Estimates, from a fitted model

Columns: ML-estimated thermal conductivity k [W/(m K)]; ML-estimated bulk modulus [GPa]; ML-estimated volume per atom [Å³]
ScTlO2, 2.56, 100, 15.0
Sm3Al5O12, 8.3, 180, 11.1
AlP4, 7.1, 76, 18.0
Fe2PCl9, 1.16, 14, 25
LaSbRu, 5.0, 90, 24
RbNa2I3, 0.93, 14, 39
Ga5Sb3O3 (space group Pmm2, #25), 4.14, 56, 21
BeSiAs2, 63, 90, 18.7
GdCa4Pt10B3, 17.1, 150, 16.4
KAlSb2, 1.93, 26, 32
MnSe5, 1.42, 21, 26
P3Ru, 22.5, 170, 15.2
Zr12Si2As7, 5.7, 140, 18.8
LiY0.97Er0.03F4, 5.3, 80, 11.9
Lu4Si3O12, 6.0, 160, 12.5
CdGa2SiAs4, 4.93, 75, 23
Cs2BeTe4Si, 0.88, 15, 38
CdCuS2, 4.07, 69, 21
CsYW2O8, 2.52, 100, 14.1
V0.042Nb0.028TaS2, 5.7, 58, 19.4
Li3BiSeBr4, 0.55, 23, 25
Ca4Fe6O13, 5.5, 150, 11.4
Yb1.8Sc0.2Si2O7 (space group C2/m, #12), 4.28, 150, 12.4
Ca5S4O, 7.8, 67, 21